PrAlBr6(112) surface in P4122
functional: ML-r2SCAN meta-GGA
remark: 4f levels left out
VBM depth below vacuum: 7.26 eV

ZnGaGeN3(010) surface in Cc
functional: ML-r2SCAN meta-GGA
VBM depth below vacuum: 5.86 eV

RbAg2AsO4(100) surface in I-42m
functional: ML-r2SCAN meta-GGA
VBM depth below vacuum: 5.64 eV

ErAt3 in P63/m, (21-30) surface
functional: ML-r2SCAN+rVV10
remark: 4f levels left out
VBM depth below vacuum: 6.05 eV

WO2(110) surface in P212121
functional: ML-r2SCAN meta-GGA
VBM depth below vacuum: 4.89 eV

Y2P4O13(100) surface in C2/c
functional: ML-r2SCAN meta-GGA
VBM depth below vacuum: 7.85 eV

Rb2Na2OsO6(001) surface in C2/m
functional: ML-r2SCAN meta-GGA
VBM depth below vacuum: 3.12 eV

Ni6Fe2O9 in R-3, (2-1-16) surface
functional: ML-r2SCAN meta-GGA
VBM depth below vacuum: 4.86 eV

Ba8Hf3Nb4O24 in Cmmm, (100) surface
functional: ML-r2SCAN meta-GGA
VBM depth below vacuum: 4.89 eV

Y3AlIn4Ga12N20(201) surface in P21
functional: ML-r2SCAN+rVV10
VBM depth below vacuum: 4.87 eV

MgIn2GeN4(111) surface in I-42m
functional: ML-DFT (PBEsol)
VBM depth below vacuum: 4.80 eV

InAl2As3(11-2) surface in Cc
functional: ML-r2SCAN+rVV10
VBM depth below vacuum: 5.48 eV

Pb2MgTeO6 in C2/c, (100) surface
functional: ML-r2SCAN+rVV10
VBM depth below vacuum: 5.58 eV

Sr6InGa(BO3)6(3-2-12) surface in R-3
functional: ML-r2SCAN meta-GGA
VBM depth below vacuum: 5.47 eV

Ba2CrO3F(100) surface in P4/nmm
functional: ML-r2SCAN+U
VBM depth below vacuum: 2.93 eV

MgGeN2(110) surface in I-42d
functional: ML-r2SCAN meta-GGA
VBM depth below vacuum: 5.57 eV

MgSrS2 in P-4m2, (118) surface
functional: ML-r2SCAN meta-GGA
VBM depth below vacuum: 5.17 eV

SrZn(CO3)2(10-14) surface in R-3
functional: ML-r2SCAN meta-GGA
VBM depth below vacuum: 6.18 eV

Nb4MoO13(100) surface in Pm
functional: ML-r2SCAN meta-GGA
VBM depth below vacuum: 7.37 eV

BaLaAuS3(101) surface in Pnma
functional: ML-r2SCAN+rVV10
VBM depth below vacuum: 4.85 eV

K15Na5I4Cl16(100) surface in C2/m
functional: ML-r2SCAN meta-GGA
VBM depth below vacuum: 5.66 eV

K3GaO3 in C2/m, (11-1) surface
functional: ML-r2SCAN meta-GGA
VBM depth below vacuum: 3.28 eV

Ag2CaCl4 in Fd-3m, (211) surface
functional: ML-r2SCAN+rVV10
VBM depth below vacuum: 6.37 eV

CaNH(11-20) surface in R3m
functional: ML-r2SCAN meta-GGA
VBM depth below vacuum: 3.39 eV

GaAs19Si12(100) surface in I-43m
functional: ML-r2SCAN meta-GGA
VBM depth below vacuum: 5.07 eV

AgPbZrVO6(11-20) surface in R3m
functional: ML-r2SCAN+rVV10
VBM depth below vacuum: 5.90 eV

Ge2SnO4(121) surface in Pnma
functional: ML-r2SCAN+rVV10
VBM depth below vacuum: 5.57 eV

LaVO4(110) surface in I41
functional: ML-r2SCAN meta-GGA
VBM depth below vacuum: 7.26 eV

TbBi2O4Cl(001) surface in P4/mmm
functional: ML-r2SCAN meta-GGA
remark: 4f levels left out
VBM depth below vacuum: 6.99 eV

La(OH)2F(001) surface in P21/m
functional: ML-r2SCAN+rVV10
VBM depth below vacuum: 6.13 eV

Ba3Ca2Ge2N6(11-2) surface in C2/c
functional: ML-r2SCAN meta-GGA
VBM depth below vacuum: 2.39 eV

TlRaIO6(11-22) surface in P312
functional: ML-r2SCAN meta-GGA
VBM depth below vacuum: 6.05 eV